Estimated by a model fitted to DFT

compound & symmetry & system & functional & remark & result \\
\hline
monoclinic HfO2 & P21/c & B_Hf-N_i pair & surrogate HSE06 & - & binding energy for B_Hf(-1) + N_i(+2) → B_Hf–N_i(+1) 2.75 eV \\
monoclinic ZrO2 & - & Ba on Zr's site next to Ca on Zr's site & ML-HSE06 & shallow levels aren't counted & thermodynamic 0/-2 level above the valence band 1.53 eV \\
wurtzite ZnO & - & Lu on Zn's site next to Sn on Zn's site & estimated HSE06 & - & binding energy in the neutral charge state 0.04 eV \\
wurtzite BeO & - & Li substituting for Be paired with a Si atom occupying a Be site & ML-HSE06 & - & binding energy of the complex formed via Li_Be(-1) + Si_Be(0) → Li_Be–Si_Be(-1) 0.35 eV \\